These calculated values have been blurred a little, so none is exact.

For a Σ9(114) grain boundary in Mo, second form, with its roomy atom taken out and its tight atom taken out, the segregation energy per defect expected from approximate LDA (VASP, on a learned potential's structure, mesh ang: 45) is about -3.1 eV.
This section concerns the Cu Σ5(100) twist GB containing a vacancy at the expanded site, whose segregation energy per defect in approximate HSE06 (Ansatz, on a learned potential's structure, coarse mesh) is about -0.49 eV.
For a system consisting of the Ru (21-30) GB with S_i (site 1) + C_Ru (loose site), the approximate r²SCAN segregation energy per defect is about -1.1 eV.
Turning to a Σ13(134) boundary in molybdenum with oxygen occupying interstice 3, the host atom at the loose site replaced by carbon and the one at the tight site removed, the approximate r²SCAN (VASP, on a learned potential's structure, cutoff ev: 450, mesh ang: 32, relaxed ang: 5, semicore: True) segregation energy per defect amounts to -1.56 eV.
Going by approximate r²SCAN (Ansatz, relaxing), the segregation energy per defect for a 2-fold supercell of the Σ11(113) cobalt grain boundary with nitrogen in interstice 1 and silicon replacing the host atom at the tight site should be about -0.23 eV.
Entry for a (11-22) Ru GB with O solute in interstitial void 3: approximate r²SCAN (Ansatz, on a learned potential's structure, mesh ang: 32) segregation energy per defect = about -0.2 eV.
According to approximate LDA (VASP, on a learned potential's structure, mesh ang: 32), the segregation energy per defect for a (10-13) Ru GB with C solute in interstitial void 1 equals about -1.5 eV.
The segregation energy per defect that approximate r²SCAN (VASP, on a learned potential's structure, mesh ang: 32) assigns to a Σ11(113) grain boundary in Cu with S in hole 1 is -0.15 eV.
Question: For a Σ11(113) GB in Ir with substitutional Si at the compressed site, what is the segregation energy per defect in approximate LDA (VASP, on a learned potential's structure, mesh ang: 32)? Answer: -0.60 eV.
The segregation energy per defect obtained with approximate r²SCAN for a Σ3(111) GB in Ir with P segregated to the large-volume substitutional site in a 3-fold supercell is -0.44 eV.
For the segregation energy per defect for a Σ11(113) GB in Ir with substitutional Si at the compressed site, the approximate r²SCAN value is -0.47 eV.
The approximate r²SCAN (Ansatz, on a learned potential's structure, coarse mesh) result for the segregation energy per defect of a (10-13) Ru GB with C solute in interstitial void 1 is about -1.16 eV.
Property: segregation energy per defect; system: the Ir Σ9(221) grain boundary with a vacancy at the loose site; approximate r²SCAN (VASP, on a learned potential's structure, cutoff ev: 450, mesh ang: 32) value: -1.14 eV.
As for a Σ3(112) grain boundary in W with substitutional Si at the tight site (2-fold supercell), the segregation energy per defect with approximate r²SCAN (Ansatz, relaxing) comes out at about -0.2 eV.
Applied to a Σ = 9 (114) CSL boundary in iridium whose interstitial voids 1 and 3 are occupied by P and H respectively, approximate LDA (Quantum ESPRESSO, on a learned potential's structure, mesh ang: 32) gives the segregation energy per defect as about -1.17 eV.
The approximate r²SCAN (Ansatz, on a learned potential's structure, mesh ang: 32) result for the segregation energy per defect of a Σ = 7 (123) iridium grain boundary with one sulfur solute atom on its most confined substitutional site is about 0.2 eV.
